Output of a DFT surrogate for possibly hypothetical materials (not first-principles results)

ML-r2SCAN gives trigonal FrAc(SeO4)2 in #147 an electron effective mass of 0.57 m_e.

ML-r2SCAN+rVV10 gives the (010) surface of Zn4S3Br2 in Cmc21 an ionization potential of 6.92 eV.

ML-r2SCAN+rVV10 gives monoclinic Cs4CuAuP2 in #12 an estimated band gap of 0.96 eV.

ML-HSE06 + SOC predicts that the InxAl1−xAs (x = 0.625)/ZnxMg1−xSe (x = 0.5625) interface, pseudomorphic on InP(110) (remark: this method failed a lab check) has a hole barrier from the first layer into the second of 1.19 eV.

ML-r2SCAN+rVV10 gives a dilute Ac dopant in hexagonal carbon in #194 a heat of solution from its element of 7.10 eV.

ML-r2SCAN gives MoIr on 4H-SiC(000-1) an interface energy of 1.26 J/m².

ML-HSE06 gives trigonal InAlWO6 in #163 an electronic permittivity of 4.33.

ML-r2SCAN gives Na3P4 in R-3c a mean lattice thermal conductivity with one isotope of each element at 300 K by the Boltzmann equation in r2SCAN of 0.79 W/(m K).

ML-HSE06 predicts that CaMgO2 in R-3m has an estimated band gap of 5.98 eV.

ML-r2SCAN+rVV10 with HSE06 band edges predicts that fcc Co(100)/tetragonal Ba2HfS4(001) (remark: this method failed a lab check) has an electron barrier of -0.75 eV.

ML-r2SCAN gives rhombohedral Ti9Cr5Sb12Mo2P2 in #146 a plasma frequency of 1.44 eV.

ML-r2SCAN predicts that amorphous Ti45Ta39Si16 oxide (remark: a learned potential made the glass) has a formation energy of -2.85 eV/atom.